Estimated by a model fitted to DFT

Task: estimate the ML-estimated r²SCAN+rVV10 result for BaAl<sub>2</sub>Te<sub>4</sub>(100) on hexagonal cadmium sulfide (10-10).
Answer: work of separation 0.27 J/m²

Task: estimate the ML-estimated r²SCAN+rVV10 result for P63mc PbI2(0001) [4H polytype] on P-3m1 Mg3Sb2(0001).
Answer: work of separation 0.3 J/m²